Wherever a method is named below, the value is a machine-learned estimate of what it would give, not a calculation or measurement. Some random noise has been added.

The interstitial detachment energy (cost of moving the added interstitial far from the cluster, all species neutral) obtained with ML-estimated HSE06 for an interstitial B atom trapped by a vacancy whose nearest neighbours include two Al in diamond cubic Si is about 5.50 eV.
Note that the ML-estimated r2SCAN work of separation (relaxed, with the impurity staying on whichever surface gives the lower energy) for Os (0001) in contact with ZrO2-terminated cubic perovskite-type BaZrO3 (001) across an interface containing N at a dose of 9.5e14 cm^-2 (remark: not checked against measurements) is 0.6 J m⁻².
For the work of adhesion (energy per area to part the interface into relaxed surfaces, leaving the impurity where the energy is lower) for an overlayer of Ni (001) on spinel-type MgGa2O4 (001) with 10.8 atoms/nm² of B at the buried interface (remark: this method failed a lab check: a work of adhesion's change between two substrates), the ML-estimated r2SCAN+rVV10 value is 1.98 J m⁻².
According to ML-estimated r2SCAN, the best-site segregation energy for a single Nb interstitial where ZrPt3 meets Ge (110) (remark: an idealized interface) equals about -3.2 eV.
